Properties predicted by machine learning for known or invented materials (not simulated directly).

[ML-r2SCAN+rVV10] Rb2AmO2Br4 (C2/m): me* (DOS) = 11.5 m0
[ML-r2SCAN+rVV10] SnAgSeBr (R3m): me* (DOS) = 0.84 m0
[ML-r2SCAN+rVV10] BaVTe6 (P-1): me* (DOS) = 1.96 m0
[ML-DFT-r2SCAN] La3O4At (P4/mmm): me* (DOS) = 1.32 m0
[ML-r2SCAN+U] NaY2AsO6 (R3): me* (DOS) = 0.56 m0
[ML-r2SCAN+rVV10] MgScInSe3 (P21/m): me* (DOS) = 1.78 m0
[ML-r2SCAN+U] P2PoO6 (P42/mnm): me* (DOS) = 2.41 m0
[ML-DFT-r2SCAN] Cs2LiY2F9 (C2/c): me* (DOS) = 0.62 m0
[ML-r2SCAN+rVV10] KCa4Bi3O (I4/mcm): me* (DOS) = 2.33 m0
[ML-r2SCAN+rVV10] Ag2BeSnTe4 (I-4): me* (DOS) = 0.228 m0
[ML-r2SCAN+rVV10] NaZn2GaTe4 (I-42m): me* (DOS) = 0.150 m0
[ML-DFT-r2SCAN] BaLaY3Si3O13 (P2_1): me* (DOS) = 11.6 m0
[ML-r2SCAN+rVV10] Ca2ZnSbN (P2_1/m): me* (DOS) = 2.29 m0
[ML-r2SCAN+rVV10] Tl3Ce2SbTe6 (C2/m): me* (DOS) = 4.9 m0
[ML-r2SCAN+rVV10] Na3NbS4 (P-421c): me* (DOS) = 2.17 m0
[ML-r2SCAN+rVV10] C6H7N3OS (P-1): me* (DOS) = 6.2 m0
[ML-r2SCAN+rVV10] Ca4CeS6 (R-3c): me* (DOS) = 30 m0
[ML-r2SCAN+rVV10] Ca2MgSn7Te10 (C2/m): me* (DOS) = 0.40 m0
[ML-r2SCAN+U] Ba2SrNi3P12O36 (P2_1/m): me* (DOS) = 22.7 m0
[ML-r2SCAN+rVV10] Ca2SiSe4 (P2_1/m): me* (DOS) = 1.02 m0
[ML-DFT-r2SCAN] RaZrF6 (P2_1/c): me* (DOS) = 10.5 m0
[ML-r2SCAN+U] Na2SrCaO(SbO4)2 (Pnma): me* (DOS) = 0.99 m0
[ML-r2SCAN+rVV10] ordered Cd0.5Zn0.5Se (Cm): me* (DOS) = 0.111 m0
[ML-r2SCAN+rVV10] K2PaF6 (P2_1/c): me* (DOS) = 17.5 m0
[ML-DFT-r2SCAN] RbEu2Si4O10F (P2_1/c): me* (DOS) = 0.36 m0
[ML-DFT-r2SCAN] KBC4O8 (P-1): me* (DOS) = 12.5 m0
[ML-DFT-r2SCAN] SrMgCuH4 (P2_13): me* (DOS) = 3.8 m0
[ML-r2SCAN+U] CuMgAuO4 (Imma): me* (DOS) = 3.5 m0
[ML-DFT-r2SCAN] CuGaF5 (C2/c): me* (DOS) = 17.6 m0
[ML-DFT-r2SCAN] ordered K0.875Na0.125P (Pa-3): me* (DOS) = 4.1 m0
[ML-r2SCAN+U+rVV10] Ti3H2I3Br4 (R3): me* (DOS) = 10.3 m0
[ML-r2SCAN+U] Ba6ScCr(BO3)6 (R-3): me* (DOS) = 11.8 m0